Surrogate-model predictions

{"compound": "alpha-Al2O3", "system": "Fe_Al–F_O complex", "method": "estimated hybrid DFT (HSE06)", "pairing energy (positive = bound) for neutral defects [eV]": 4.64}
{"compound": "wurtzite GaN", "system": "Co_i–Ni_Ga complex", "method": "ML-estimated hybrid DFT (HSE06)", "pairing energy (positive = bound) for Ni_Ga′ + Co_i• → (Ni_Ga–Co_i)× [eV]": 0.89}
{"compound": "3C-SiC", "space_group": "F-43m, #216", "system": "Ti_C–Ti_C complex", "method": "estimated hybrid DFT (HSE06)", "pairing energy (positive = bound) for Ti_C× + Ti_C× → (Ti_C–Ti_C)× [eV]": 0.26}
{"compound": "HfO2", "space_group": "Pca21, #29", "system": "Be_i–Nb_Hf complex", "method": "ML-estimated hybrid DFT (HSE06)", "pairing energy (positive = bound) for neutral defects [eV]": 0.59}
{"compound": "diamond cubic Si", "space_group": "Fd-3m, #227", "system": "N_i–Al_Si complex", "method": "ML-estimated hybrid DFT (HSE06)", "pairing energy (positive = bound) for neutral defects [eV]": 1.64}
{"compound": "baddeleyite (ZrO2)", "system": "v_Zr–Zn_Zr complex", "method": "surrogate hybrid DFT (HSE06)", "pairing energy (positive = bound) for Fermi level at the host's own trapped hole's level [eV]": 0.78}